Machine-learning estimates, not calculations

At the ML-predicted r²SCAN+rVV10 level, TiC(110) covered by Cu3Au(111) (remark: this method has passed no lab check, and failed one on pairs that react) shows a work of separation of 3.6 J/m². At the ML-predicted r²SCAN+rVV10 level, P-6m2 MoC(11-20) on I4/mmm Ba2ZnN2(001) (remark: this method failed a lab check: work of separation) shows a work of separation of 1.8 J/m². At the ML-predicted r²SCAN+rVV10 level, a cubic CsAu(110)/rock-salt NiO(100) stack shows a work of separation of 0.6 J/m². According to ML-predicted r²SCAN+rVV10, a hexagonal NbN(10-10)/rhombohedral CaPtF6(11-20) stack (remark: this method failed a lab check: work of separation) has a work of separation of 1.1 J/m². According to ML-predicted r²SCAN+rVV10, C2/m Hf2Te(001) on Fm-3m ZrN(100) has a work of separation of 1.3 J/m². At the ML-predicted r²SCAN+rVV10 level, a hexagonal Cd(10-11)/orthorhombic Sc2Te3(001) stack (remark: this method failed a lab check: work of separation) shows a work of separation of 0.6 J/m². According to ML-predicted r²SCAN+rVV10, an orthorhombic V3B4(110)/tetragonal Hf2Si(001) stack has a work of separation of 4.3 J/m². At the ML-predicted r²SCAN+rVV10 level, Pmmn Cu3Ge(001) on F-43m GaP(100) (remark: this method failed a lab check: work of separation) shows a work of separation of 1.6 J/m². At the ML-predicted r²SCAN+rVV10 level, Pm-3m YAg(100) on Fm-3m PbTe(100) (remark: this method failed a lab check: work of separation) shows a work of separation of 2 J/m². At the ML-predicted r²SCAN+rVV10 level, a rhombohedral Pt3Te4(0001)/hexagonal Zr5Ge3(0001) stack shows a work of separation of 2 J/m². At the ML-predicted r²SCAN+rVV10 level, a η′-Cu6Sn5(001)/antifluorite Ir2P(100) stack shows a work of separation of 3.4 J/m². According to ML-predicted r²SCAN+rVV10, P-3m1 Pd3P2S8(0001) on Pnma Ca3AsN(110) has a work of separation of 0.7 J/m². According to ML-predicted r²SCAN+rVV10, P4/nmm ZrSiS(001) on Pnma HfSi(210) has a work of separation of 1.4 J/m². According to ML-predicted r²SCAN+rVV10, Pnnm Ti2Se(110) on I4/mmm OsAl2(001) (remark: this method failed a lab check: work of separation) has a work of separation of 2.9 J/m². According to ML-predicted r²SCAN+rVV10, a fcc Rh(110)/pyrite-type RuTe2(110) stack (remark: this method failed a lab check: work of separation) has a work of separation of 2.8 J/m². At the ML-predicted r²SCAN+rVV10 level, Fm-3m HoS(100) on Pm-3m TmIn3(110) shows a work of separation of 1.3 J/m².